Machine-learning estimates, not calculations

Crystal  System  Method  Remark  Ε(-2/-3) above the valence band maximum [eV]
polar orthorhombic HfO2  I on O's site next to O on Hf's site  ML-predicted HSE06  shallow levels aren't counted  4.09